Machine-learning estimates, not calculations

formula  space group  case  theory  remark  result
tetragonal tin monoxide  -  S hopping between interstitial positions, q=-2  ML-estimated HSE  -  migration barrier 0.46 eV
zinc-blende boron arsenide  -  diffusion of B-site Li via B vacancies, q=+1  estimated r²SCAN  -  migration barrier 3.11 eV
zinc-blende gallium arsenide  -  Br hopping between interstitial positions, q=+3  ML-predicted r²SCAN  -  migration barrier 1.61 eV
monoclinic ordered Hf0.5Zr0.5O2  Pc, #7  Ca–Si defect pair (Ca(Hf)–Si(Hf)), alloy with ordered site occupancy  ML-predicted HSE  -  complex binding energy (positive if bound) for n-type limit, E_F = E_c -0.25 eV
ceria (CeO2)  -  Ba–K defect pair (Ba(Ce)–K(Ce))  estimated HSE  shallow levels aren't counted  (0/-) defect level above the top of the valence band 0.74 eV
ordered zinc-blende Si0.5Ge0.5  -  Cr hopping between interstitial positions, q=0  ML-predicted r²SCAN  -  migration barrier 0.72 eV
zinc-blende ZnSe  F-43m  N on Se's site next to W on Zn's site  surrogate HSE  shallow levels aren't counted  (+/0) defect level above the top of the valence band 1.66 eV
β-Si3N4  P63/m  Ga on Si's site next to Sn on Si's site  ML-HSE  shallow levels aren't counted  (0/-) defect level above the top of the valence band 0.64 eV
monoclinic IGZO (InGaZnO4)  P2/m, #10  Al–Ge defect pair (Al(In)–Ge(Zn)), alloy with ordered site occupancy  estimated HSE  -  complex binding energy (positive if bound) for neutral defects 0.01 eV
BN  F-43m  Br migration by the interstitial mechanism, zinc-blende, charge -1  estimated r²SCAN  -  migration barrier 2.43 eV
2H-molybdenum disulfide  P63/mmc, #194  Ga–Re defect pair (Ga(Mo)–Re(Mo))  surrogate HSE  shallow levels aren't counted  (0/-) defect level above the top of the valence band 0.11 eV
orthorhombic hafnium oxide (HfO2)  Pca21, #29  Sn–H defect pair (Sn(Hf)–H(i))  surrogate HSE  shallow levels aren't counted  (+/-) defect level above the top of the valence band 3.92 eV
diamond (carbon)  -  Al–Li defect pair (Al(C)–Li(i))  surrogate HSE  -  complex binding energy (positive if bound) for (Al(C)–Li(i))⁺ from Al(C)⁰ + Li(i)⁺ 1.33 eV
orthorhombic disilicon dinitride oxide (Si2N2O)  Cmc21, #36  As–Mg defect pair (As(O)–Mg(Si))  surrogate HSE  -  complex binding energy (positive if bound) for (As(O)–Mg(Si))⁻ from As(O)⁰ + Mg(Si)⁻ 1.73 eV
α-Al2O3  R-3c  Ta on Al's site next to interstitial K  surrogate HSE  -  complex binding energy (positive if bound) for (Ta(Al)–K(i))²⁺ from Ta(Al)⁺ + K(i)⁺ -0.18 eV
beta-gallium oxide  C2/m, #12  La–Zr defect pair (La(Ga)–Zr(Ga))  ML-HSE  shallow levels aren't counted  (2+/+) defect level above the top of the valence band 0.32 eV
LaAlO3  R-3c  Pd migration by the interstitial mechanism, rhombohedral, charge +1  ML-r²SCAN  -  migration barrier 1.72 eV
3C-silicon carbide  -  diffusion of Si-site Co via Si vacancies, q=-2  ML-estimated r²SCAN  -  migration barrier 3.36 eV
AlAs  F-43m  Sn migration by the interstitial mechanism, zinc-blende, charge +2  ML-estimated r²SCAN  -  migration barrier 1.43 eV
hexagonal lanthanum oxide  -  vanadium hopping between interstitial positions, q=+3  surrogate r²SCAN  -  migration barrier 1.61 eV
zinc-blende InP  F-43m  Ba on In's site next to P on In's site  ML-predicted HSE  shallow levels aren't counted  (0/-) defect level above the top of the valence band 1.3 eV
diamond cubic Si  Fd-3m  Ag on Si's site next to N on Si's site  surrogate HSE  -  complex binding energy (positive if bound) for (Ag(Si)–N(Si))⁺ from Ag(Si)⁰ + N(Si)⁺ 1.61 eV
wurtzite gallium nitride  -  diffusion of Ga-site Li via Ga vacancies, q=-5  ML-estimated r²SCAN  -  migration barrier 1.83 eV
zircon-type hafnium silicate  -  Ag–F defect pair (Ag(Si)–F(O))  estimated HSE  -  complex binding energy (positive if bound) for (Ag(Si)–F(O))⁴⁻ from Ag(Si)³⁻ + F(O)⁻ -0.22 eV